Q: What does ML-r²SCAN give for orthorhombic BF31KNi3Tc6 (Imm2) (remark: without LO-TO splitting)?
A: The highest zone-center phonon frequency is 850 cm-1.

Task: estimate the ML-r²SCAN result for monoclinic O17W3Zn6Zr (P2_1) (remark: without LO-TO splitting).
Answer: highest zone-center phonon frequency 902 cm-1

Task: estimate the ML-r2SCAN+rVV10 result for rhombohedral BrCl4Na5 (R-3m) (remark: without LO-TO splitting).
Answer: highest zone-center phonon frequency 243 cm-1

Q: What does ML-r2SCAN+rVV10 give for monoclinic LiPS3 (C2/m) (remark: without LO-TO splitting)?
A: The highest zone-center phonon frequency is 634 cm-1.

Task: estimate the ML-r2SCAN+rVV10 result for monoclinic AsS6Te2W3 (C2) (remark: without LO-TO splitting).
Answer: highest zone-center phonon frequency 433 cm-1

Q: What does ML-r²SCAN give for Pt2Au3 (C2/c) (remark: without LO-TO splitting)?
A: The highest zone-center phonon frequency is 184 cm-1.

Q: What does ML-r2SCAN+rVV10 give for trigonal PtS2 (platinum(IV) sulfide) (P-3m1) (remark: without LO-TO splitting)?
A: The highest zone-center phonon frequency is 350 cm-1.

Q: What does ML-r²SCAN give for trigonal CeLi2N2 (P-3m1) (remark: without LO-TO splitting)?
A: The highest zone-center phonon frequency is 545 cm-1.

Task: estimate the ML-r²SCAN result for tetragonal AgK4LiO8V2 (I-42m) (remark: without LO-TO splitting).
Answer: highest zone-center phonon frequency 877 cm-1

Task: estimate the ML-r2SCAN+U result for orthorhombic Fe6O15Sr4Y2 (Fmm2) (remark: without LO-TO splitting).
Answer: highest zone-center phonon frequency 694 cm-1

Task: estimate the ML-r²SCAN result for monoclinic BaCuO3Y (P2_1/c) (remark: without LO-TO splitting).
Answer: highest zone-center phonon frequency 673 cm-1

Q: What does ML-r²SCAN give for CdAlPSe (R3m) (remark: without LO-TO splitting)?
A: The highest zone-center phonon frequency is 407 cm-1.

Task: estimate the ML-r2SCAN+U result for monoclinic FeNi3O4 (P2_1/m) (remark: without LO-TO splitting).
Answer: highest zone-center phonon frequency 548 cm-1

Task: estimate the ML-r2SCAN0 result for monoclinic F6GeSn (P2_1/c) (remark: without LO-TO splitting).
Answer: highest zone-center phonon frequency 679 cm-1

Q: What does ML-r2SCAN+rVV10 give for monoclinic F8K6MnO4TiZr (C2/m) (remark: without LO-TO splitting)?
A: The highest zone-center phonon frequency is 755 cm-1.

Q: What does ML-r2SCAN+U give for tetragonal Cr2LaO8Y (I-4m2) (remark: without LO-TO splitting)?
A: The highest zone-center phonon frequency is 885 cm-1.

Task: estimate the ML-r2SCAN+U result for triclinic BaF6Mg2 (P-1) (remark: without LO-TO splitting).
Answer: highest zone-center phonon frequency 536 cm-1

Q: What does ML-r²SCAN give for orthorhombic CdGeInPtSc (Pnma) (remark: without LO-TO splitting)?
A: The highest zone-center phonon frequency is 237 cm-1.

Q: What does ML-r²SCAN give for Be4Mo2SN6 (Pbcm) (remark: without LO-TO splitting)?
A: The highest zone-center phonon frequency is 996 cm-1.

Task: estimate the ML-r²SCAN result for orthorhombic Ag9F7O5Pd4 (Fmmm) (remark: without LO-TO splitting).
Answer: highest zone-center phonon frequency 570 cm-1

Task: estimate the ML-r2SCANh result for cubic Ce3HfO8 (Pm-3m) (remark: without LO-TO splitting).
Answer: highest zone-center phonon frequency 608 cm-1

Task: estimate the ML-r2SCAN+U result for trigonal BaF6NiZn (P312) (remark: without LO-TO splitting).
Answer: highest zone-center phonon frequency 461 cm-1

Q: What does ML-r2SCANh give for cubic Mg12O9S28Sr21Zn4 (Fd-3) (remark: without LO-TO splitting)?
A: The highest zone-center phonon frequency is 542 cm-1.

Q: What does ML-r2SCAN+U give for Gd2Ni2O5 (C2/c) (remark: without LO-TO splitting)?
A: The highest zone-center phonon frequency is 661 cm-1.